Estimated by a model fitted to DFT

## PdGa(110) on Mo$_{3}$Al$_{2}$C(110)
ML-estimated r2SCAN+rVV10 results
interfacial work of separation: 3.6 J/m²

## strontium pyrotantalate (010) on bismuth ferrite (11-20)
ML-estimated r2SCAN+rVV10 results
interfacial work of separation: 1.3 J/m²

## LuPd(100) on CuAl(10-1)
ML-estimated r2SCAN+rVV10 results
interfacial work of separation: 3.1 J/m²

## barium sulfide (100) on tin disulfide (0001)
ML-estimated r2SCAN+rVV10 results
interfacial work of separation: 0.4 J/m²

## body-centered cubic tungsten(110) on lithium zinc nitride (110)
ML-estimated r2SCAN+rVV10 results
remark: this method failed a lab check: work of separation
interfacial work of separation: 2.9 J/m²

## Sb$_{2}$Te(0001) on Cu$_{3}$Al(100)
ML-estimated r2SCAN+rVV10 results
interfacial work of separation: 1.2 J/m²

## tungsten mononitride (10-12) on Sr$_{2}$Ru$_{3}$O$_{10}$(10-1)
ML-estimated r2SCAN+rVV10 results
interfacial work of separation: 4.8 J/m²

## Bi$_{2}$GeO$_{5}$(100) on AlInN$_{2}$(010) [wurtzite (10-10)]
ML-estimated r2SCAN+rVV10 results
interfacial work of separation: 1.5 J/m²